Estimates for ideal, clean interfaces

orthorhombic HfGe2(010)/cubic LaPt2(110) by estimated r²SCAN+rVV10 -> work of separation 2.91 J m-2
monoclinic TaSb2(10-1)/trigonal SrMg2Bi2(10-11) by estimated r²SCAN+rVV10 (remark: this method failed a lab check: work of separation) -> work of separation 0.61 J m-2
cubic Cu(111)/cubic Nb3Au(111) by estimated r²SCAN+rVV10 -> work of separation 3.52 J m-2
Pnma MoGe2(101) on I4/mmm HfH2(101) by estimated r²SCAN+rVV10 -> work of separation 2.95 J m-2